Estimates, from a fitted model

For each compound: ML-estimated Debye characteristic temperature [kelvins]; ML-estimated hardness [GPa]; ML-estimated bulk modulus B [GPa]
Gd2Ge2Sn: 239 2.8 71
Fe5Sm3O12: 500 11 157
YV6Si6 (P6/mmm): 662 12 164
SrFe2Se2S: 228 1.9 40.9
ScSiTe3: 193 1.9 30.1
FeMnBaAs2: 269 3.3 57
Cu9Cr19Ni34P19Fe19: 389 4.9 169
Ni2Mn2Dy: 270 4.1 91
Re7As3: 356 9 272
Ga20V2Lu: 276 3.8 83
GeSb2As: 222 2.1 43.7
VRuNdO: 302 7.0 138
SiH4: 221 1.0 3.52
TmNd3O6: 370 7.3 140
CrNbS2: 404 5.3 118
Dy2Si5Tc3: 398 10 161